amorphous Al0.69B0.25O0.06 (density 2.305 g/cm³) by ML-DFT-r2SCAN (remark: a learned potential made the glass) => static relative permittivity εr 16.5
amorphous Hf51Ge4Te42S3 by ML-DFT-r2SCAN (remark: a learned potential made the glass) => static relative permittivity εr 19.0
amorphous silicon aluminum zirconium strontium oxynitride (Al/(Si+Al+Zr+Sr) = 0.33, Zr/(Si+Al+Zr+Sr) = 0.21, Sr/(Si+Al+Zr+Sr) = 0.12, N/(N+O) = 0.44) by ML-DFT-r2SCAN (remark: a learned potential made the glass) => static relative permittivity εr 12.2
amorphous Al52Na31Cs17 oxide by ML-DFT-r2SCAN (remark: a learned potential made the glass) => static relative permittivity εr 8.1
amorphous Ti0.68Sr0.15Hf0.13Nb0.04O1.87 by ML-DFT-r2SCAN (remark: a learned potential made the glass) => static relative permittivity εr 24.8
amorphous Sn0.06Si0.29Te0.65 by ML-DFT-r2SCAN (remark: a learned potential made the glass) => static relative permittivity εr 13.8
amorphous Al0.38Ge0.16P0.46 by ML-DFT-r2SCAN (remark: a learned potential made the glass) => static relative permittivity εr 13.6
amorphous silicon aluminum scandium boron oxynitride (Al/(Si+Al+Sc+B) = 0.26, Sc/(Si+Al+Sc+B) = 0.26, B/(Si+Al+Sc+B) = 0.18, N/(N+O) = 0.5) by ML-DFT-r2SCAN (remark: a learned potential made the glass) => static relative permittivity εr 10.8
amorphous Zn61In21La18 oxide by ML-DFT-r2SCAN (remark: a learned potential made the glass) => static relative permittivity εr 16.1
amorphous Si0.97Al0.03O1.99 by ML-DFT-r2SCAN (remark: a learned potential made the glass) => static relative permittivity εr 3.83
amorphous aluminum silicon hafnium oxynitride (Si/(Al+Si+Hf) = 0.31, Hf/(Al+Si+Hf) = 0.16, N/(N+O) = 0.21) by ML-DFT-r2SCAN (remark: a learned potential made the glass) => static relative permittivity εr 9.4
amorphous Hf90Ge10 oxide by ML-DFT-r2SCAN (remark: a learned potential made the glass) => static relative permittivity εr 17.9
amorphous P91Fe9 oxide by ML-DFT-r2SCAN (remark: a learned potential made the glass) => static relative permittivity εr 5.73
amorphous In0.77Ge0.15Zr0.08O1.61 by ML-DFT-r2SCAN (remark: a learned potential made the glass) => static relative permittivity εr 15.8
amorphous Ge0.04Si0.19Te0.77 by ML-DFT-r2SCAN (remark: a learned potential made the glass) => static relative permittivity εr 17.1
amorphous Hf58Si28Zr14 oxide by ML-DFT-r2SCAN (remark: a learned potential made the glass) => static relative permittivity εr 14.0
amorphous Zr0.45Te0.25Ti0.2Nb0.1O2.05 by ML-DFT-r2SCAN (remark: a learned potential made the glass) => static relative permittivity εr 21.5
amorphous Ta50Ba50 oxide by ML-DFT-r2SCAN (remark: a learned potential made the glass) => static relative permittivity εr 14.0
amorphous Ti38Ga33Ta29 oxide by ML-DFT-r2SCAN (remark: a learned potential made the glass) => static relative permittivity εr 18.1
amorphous silicon strontium oxynitride (Sr/(Si+Sr) = 0.29, N/(N+O) = 0.4) by ML-DFT-r2SCAN (remark: a learned potential made the glass) => static relative permittivity εr 8.9
amorphous Al0.54Y0.27Si0.19O1.595 by ML-DFT-r2SCAN (remark: a learned potential made the glass) => static relative permittivity εr 10.0
amorphous hafnium yttrium zirconium silicon oxynitride (Y/(Hf+Y+Zr+Si) = 0.31, Zr/(Hf+Y+Zr+Si) = 0.18, Si/(Hf+Y+Zr+Si) = 0.07, N/(N+O) = 0.35) by ML-DFT-r2SCAN (remark: a learned potential made the glass) => static relative permittivity εr 21.9
amorphous Zn68Ga27Sb5 oxide by ML-DFT-r2SCAN (remark: a learned potential made the glass) => static relative permittivity εr 12.5
amorphous As0.07Sb0.53Se0.4 by ML-DFT-r2SCAN (remark: a learned potential made the glass) => static relative permittivity εr 34.8